Estimates, from a fitted model

Ag2S0.96Se0.04 shows an ML-estimated Young's modulus of around 35.8 gigapascals.
In the case of NbTiDy, the room-temperature ML-estimated Young modulus is 124 GPa.